Ag4I3Br (No. 6)
functional: ML-DFT-r2SCAN
enthalpy of formation: -0.32 eV per atom

lithium ditungstate (No. 2), O_i
functional: ML-DFT-HSE06
remark: further charges may be stable
(1+/0) level relative to the valence band maximum: 1.72 eV

Cs2Hf3Zr3O13 (No. 81)
functional: ML-DFT-r2SCAN
predicted band gap: 4.42 eV

Ta2Co (No. 140), Co_Ta–Ta_Co double antisite, charge: 0
functional: ML-DFT-r2SCAN
formation energy of a close antisite pair: 2.80 eV

InGaS2 (No. 186)
functional: ML-DFT-r2SCAN
electronic contribution to the dielectric constant: 6.26

BaCrWO6 (C2), neutral O vacancy, O-rich
functional: ML-DFT-r2SCAN
energy of formation: 3.01 eV

Ti2SrO5 (No. 15)
functional: ML-r2SCAN+U
B0: 146 GPa

LiZn2BO4 (No. 82)
functional: ML-DFT-r2SCAN
optical dielectric constant calculated with r2SCAN: 3.41

Sr2BiInS5 (No. 9), Br_S
functional: ML-DD-RSH-CAM
remark: further charges may be stable
(0/1−) level relative to the valence band maximum: 2.51 eV

V6FeRu5 (No. 65)
functional: ML-DFT-r2SCAN
Drude plasma energy ħΩ_p: 4.15 eV

Ti5Zn4Al (No. 123)
functional: ML-DFT-r2SCAN
modulus of elasticity in shear: 65 GPa

MnZr7O16 (No. 1), temp. 300 K
functional: ML-DFT-r2SCAN
monoisotopic lattice thermal conductivity: 5.7 W/mK

amorphous B-Si-Al-Nb-O (cation ratio B:Si:Al:Nb = 43:30:19:8)
functional: ML-DFT-r2SCAN
remark: a learned potential made the glass
dielectric constant κ (static): 4.76

silica (No. 152), Li_i
functional: an ML model of the study of a defect (r2SCAN, against HSE06's band edges)
remark: further charges may be stable
defect formation energy at mid-gap under the most favorable growth conditions: -0.43 eV

AlP (001) covered by Ho
functional: ML-DFT-r2SCAN
interfacial energy: -1.89 J/m^2

film of tetragonal ZrO2 (001) on La2Si2O7 (011)
functional: ML-r2SCAN+rVV10 with HSE06 band edges
VBM of ZrO2 relative to La2Si2O7: -1.32 eV